Task: estimate the ML-r2SCAN+rVV10 result for 1L BiOCl in contact with Bi(011̄2).
Answer: energy per unit area to separate the interface into unrelaxed slabs 0.24 J m-2

Task: estimate the ML-HSE06 with spin–orbit coupling result for the InₓGa₁₋ₓAs (x = 0.125)/Al₀.₆₂₅Ga₀.₃₇₅As₀.₇₅Sb₀.₂₅ heterojunction (substrate: InAs₀.₆₂₅P₀.₃₇₅(001)) (remark: this method failed a lab check).
Answer: VBO (first layer relative to the second layer) 0.16 eV